Within ML-r2SCAN+rVV10 with HSE06 band edges, N on O's site in Ba3GeO (space group Pnma) (remark: further charges may be stable) is found to have a (0/-1) thermodynamic transition level below the conduction band edge of 0.52 eV.

ZnGa2B28 (space group P1) was studied in ML-r2SCAN, where its r2SCAN band gap before spin-orbit correction equals 0.86 eV.

Na2HfMgSn2GeO10 (space group P-3) was studied in ML-r2SCAN, where its energy spacing of the two uppermost valence bands equals 0.002 eV.

Within ML-r2SCANh, Mg16Sn8Ge8Sb31N (space group P1, triclinic) is found to have a net magnetization of 0.000 Bohr magnetons per atom.

GdCuOPt (space group P4/nmm, tetragonal) was studied in ML-r2SCAN shifted to the HSE06 gap, where its direct-transition absorption onset at α = 1 × 10⁴ cm⁻¹ equals 1.18 eV.

Within ML-r2SCAN, Cu13Bi2Nb10O36 (space group C2/m) is found to have an unsigned degree of spin polarisation at EF of 85.3 %.

Within ML-r2SCAN+rVV10, Si15H11IO (space group P-1, triclinic) is found to have an energy spacing of the two uppermost valence bands of 0.030 eV.

Within ML-r2SCAN+rVV10, CaInTe4 (space group C2/m, monoclinic) is found to have an Im ε_inter at ħω = 1 eV of 13.4.